VAuY2O4 (P-6m2), N on O's site
functional: an ML model of the study of a defect (r²SCAN, against HSE06's band edges)
remark: further charges may be stable
defect formation energy at mid-gap under the most favorable growth conditions: 2.33 eV

orthorhombic Al2Cd7Te6S4 (Pbam, No. 55), S antisite on the Cd site (SCd), in the growth regime where the defect forms most readily
functional: ML-r²SCAN+rVV10 with HSE06 band edges
remark: further charges may be stable
defect formation energy E^f for a mid-gap Fermi level: 2.04 eV

trigonal Sc2MoO6 (P321, No. 150), O-site vacancy (VO), in the growth regime where the defect forms most readily
functional: ML-r²SCAN with HSE06 band edges
remark: further charges may be stable
defect formation energy E^f for a mid-gap Fermi level: -0.80 eV

triclinic Sc4Sn3O12 (P-1, No. 2), Er-for-Sc substitution (ErSc)
functional: an ML model of the study of a defect (r²SCAN, against HSE06's band edges)
remark: further charges may be stable
defect formation energy at mid-gap under the most favorable growth conditions: 0.09 eV